Estimated by a model fitted to DFT

| compound | case | functional | binding energy (positive if they attract) (F_O(-3) + N_O(-1) → F_O–N_O(-4)) [eV] |
|---|---|---|---|
| wurtzite BeO | F in place of one O atom paired with substitutional N on the O sublattice | ML-HSE06 | -1.3 |